# Predictions of a model fitted to DFT for known or invented materials (not calculations)

We ran ML-r2SCAN+rVV10 with HSE06 band edges on R3c BiFeO3(11-20) on P63mc InN(10-10) and found that its VBM of BiFeO3 relative to InN is -0.8 eV.
We ran ML-r2SCAN+rVV10 with HSE06 band edges on a rhombohedral RbHoSe2 (0001)/hexagonal BaAgP (11-20) junction (remark: 4f levels left out) and found that its VBM of RbHoSe2 relative to BaAgP is 0.1 eV.
When a cubic argon (100)/trigonal praseodymium(III) oxide (0001) junction is calculated with ML-r2SCAN+rVV10 with HSE06 band edges (remark: 4f levels left out), the VBM of Ar relative to Pr2O3 is -4.7 eV.
When a trigonal lanthanum oxysulfide (0001)/trigonal strontium metaantimonate (11-20) junction is calculated with ML-r2SCAN+rVV10 with HSE06 band edges, the VBM of La2O2S relative to SrSb2O6 is 1.9 eV.
When a cubic germanium telluride (110)/orthorhombic OsAs2 (001) junction is calculated with ML-r2SCAN+rVV10 with HSE06 band edges, the VBM of GeTe relative to OsAs2 is 0.6 eV.
When an orthorhombic disilicon dinitride oxide (100)/hexagonal Ba4Ta2O9 (10-10) junction is calculated with ML-r2SCAN+rVV10 with HSE06 band edges, the VBM of Si2N2O relative to Ba4Ta2O9 is -2.2 eV.
When a triclinic HZO (110) [baddeleyite (110)]/triclinic In4Sn3O12 (001) junction is calculated with ML-r2SCAN+rVV10 with HSE06 band edges, the VBM of HfZrO4 relative to In4Sn3O12 is 0.5 eV.
When a tetragonal zinc diphosphide (001)/cubic silver chloride (100) junction, lattice match 2 is calculated with ML-r2SCAN+rVV10 with HSE06 band edges, the VBM of ZnP2 relative to AgCl is 0.7 eV.
When a cubic rubidium calcium fluoride (100)/trigonal barium zincate (10-10) junction is calculated with ML-r2SCAN+rVV10 with HSE06 band edges, the VBM of RbCaF3 relative to BaZnO2 is -3.4 eV.
When a gallium selenide (0001) [P-6m2]/cubic germanium telluride (111) junction is calculated with ML-r2SCAN+rVV10 with HSE06 band edges, the VBM of GaSe relative to GeTe is -1.2 eV.
We ran ML-r2SCAN+rVV10 with HSE06 band edges on an orthorhombic Cu2HgSiSe4 (110)/tetragonal InGaSb2 (100) [zincblende (110)] junction and found that its VBM of Cu2HgSiSe4 relative to InGaSb2 is -0.8 eV.
We ran ML-r2SCAN+rVV10 with HSE06 band edges on a trigonal titanium disulfide (0001)/hexagonal aluminum nitride (10-10) junction and found that its VBM of TiS2 relative to AlN is 1.3 eV.